Estimated by a model fitted to DFT

ML-predicted r2SCAN run on tetragonal ZrO2, +3 state of vacancy-assisted As on O sites (with V_O) finished: activation energy for migration = 1.85 eV
surrogate r2SCAN run on ZrSiO4 in I41/amd, platinum migration by the interstitial mechanism, zircon-type, charge 0 finished: long-range migration barrier = 0.63 eV
ML-predicted HSE06 run on zinc-blende AlAs, W interstitial in the 0 charge state finished: migration barrier = 1.67 eV
ML-estimated HSE06 run on La2O3 in P-3m1, palladium migration by the interstitial mechanism, hexagonal, charge +2 finished: hopping barrier for long-range diffusion = 1.51 eV
ML-r2SCAN run on GaSb in F-43m, migration of interstitial Sn, zinc-blende, charge 0 finished: migration energy = 0.82 eV
ML-r2SCAN run on rhombohedral LiTaO3, As_int, q = +1 finished: migration enthalpy = 1 eV
estimated r2SCAN run on polar orthorhombic HfO2, Cu(i) in charge state 0 finished: migration enthalpy = 1.24 eV
ML-estimated HSE06 run on CaF2 in Fm-3m, Si substituting Ca and migrating via a Ca vacancy carrying total charge 0, fluorite-type finished: energy barrier for diffusion (excluding formation) = 1.97 eV
ML-r2SCAN run on rutile GeO2, diffusing Fe interstitials in charge state +1 finished: diffusion barrier = 0.47 eV
surrogate r2SCAN run on BAs in F-43m, Mn_i carrying total charge +3, zinc-blende finished: migration enthalpy = 2.15 eV
estimated HSE06 run on MgO in Fm-3m, interstitially diffusing P in the +1 charge state, rock-salt finished: long-range migration barrier = 1.35 eV
ML-r2SCAN run on ZnO in P63mc, nitrogen migration by the interstitial mechanism, wurtzite, charge +3 finished: rate-limiting migration barrier = 1.23 eV
estimated r2SCAN run on tetragonal SrTiO3, Se atom at an interstitial site with charge 0 finished: migration enthalpy = 1.26 eV
ML-estimated r2SCAN run on litharge-type SnO, +2 state of Si in interstitial configuration finished: kinetic barrier to long-range diffusion = 1.04 eV
ML-predicted r2SCAN run on Rh, Rh-site P with an adjacent Rh vacancy, fcc finished: activation energy for migration = 1.13 eV
surrogate r2SCAN run on BeO in P63mc, Sb_Be–V_Be complex with charge -1, wurtzite finished: migration enthalpy = 2.58 eV
ML-estimated HSE06 run on ZnS, interstitial Al atom, q = +3, zinc-blende finished: migration barrier = 1.34 eV
surrogate HSE06 run on zinc-blende ZnSe, S_Se–V_Se pair, q = +2 finished: migration barrier = 1.43 eV
estimated r2SCAN run on Y2O3 in Ia-3, Cl interstitial in charge state -1, bixbyite finished: activation energy for migration = 1.66 eV
estimated r2SCAN run on SiC in F-43m, interstitial oxygen diffusion, 3C, charge -2 finished: migration barrier = 2.9 eV
surrogate r2SCAN run on Ni in Fm-3m, vacancy-mediated Ru diffusion, fcc, on Ni's site, paired with a vacancy of Ni finished: migration energy = 1.36 eV
ML-estimated HSE06 run on β-Ga2O3, diffusing Pd interstitials in the +3 charge state finished: migration barrier = 0.88 eV
surrogate HSE06 run on GaP, C substituting P and migrating via a P vacancy in the -2 charge state, zinc-blende finished: energy barrier for diffusion (excluding formation) = 2.7 eV
ML-estimated r2SCAN run on germanium, Ge-site Fe with an adjacent Ge vacancy in charge state -1 finished: rate-limiting migration barrier = 0.88 eV
ML-r2SCAN run on TaC, Ta-site Ag with an adjacent Ta vacancy, rock-salt finished: rate-limiting migration barrier = 4.36 eV
ML-predicted r2SCAN run on ZnTe in F-43m, Cd in interstitial configuration in charge state +2, zinc-blende finished: long-range migration barrier = 0.53 eV
estimated r2SCAN run on wurtzite GaN, Ag on interstitial sites in the +1 charge state finished: energy barrier for diffusion (excluding formation) = 0.72 eV
ML-r2SCAN run on rock-salt TiC, vacancy-assisted Ta on Ti sites (with V_Ti) finished: long-range migration barrier = 5.5 eV
ML-predicted r2SCAN run on zinc-blende CdTe, interstitial Br atom [+1] finished: migration barrier = 0.61 eV
surrogate HSE06 run on bixbyite Sc2O3, N_i carrying total charge -1 finished: long-range migration barrier = 1.61 eV
ML-estimated r2SCAN run on SiO2 in P3221, mobile interstitial Br in charge state +1, α-quartz finished: hopping barrier for long-range diffusion = 0.4 eV
ML-HSE06 run on β-Si3N4, Zr interstitial carrying total charge +1 finished: migration barrier = 1.03 eV